ML estimates for known or invented materials.

| Compound | Theory | Interfacial energy [J/m²] |
|---|---|---|
| film of MoIr on InAlAs2 (110) | ML-r2SCAN | 1.19 |